Compound; Symmetry; Case; Method; Remark; Defect formation energy at mid-gap [eV]
BaLa2Lu2O7; P42/mnm; La on Lu's site, in the growth that favours it most; ML-r2SCAN with HSE06 band edges; further charges may be stable; 0.7
SrSn3S4; Pm; Eu on Sr's site, in the growth that favours it most; ML-r2SCAN+rVV10 with HSE06 band edges; further charges may be stable; 0.0
tetragonal ZnGeAs2; I-42d; Li_Zn center, in the growth that favours it most; ML-r2SCAN with HSE06 band edges; further charges may be stable; 0.2
tetragonal Mg2SSe; I-42d; F_Se center, in the growth that favours it most; ML-r2SCAN+rVV10 with HSE06 band edges; further charges may be stable; 0.8
orthorhombic Ba2OS; P222_1; Ba_S center, in the growth that favours it most; ML-r2SCAN with HSE06 band edges; further charges may be stable; 1.1
monoclinic Ag2CdSiSeS3; Cm; Sr_Ag center, in the growth that favours it most; ML-r2SCAN+rVV10 with HSE06 band edges; further charges may be stable; 1.4
orthorhombic BeGeAsP; I2_12_12_1; Be_As center, in the growth that favours it most; ML-r2SCAN with HSE06 band edges; further charges may be stable; 1.7
cubic CdS; F-43m; S_i center, in the growth that favours it most; ML-r2SCAN with HSE06 band edges; further charges may be stable; 1.6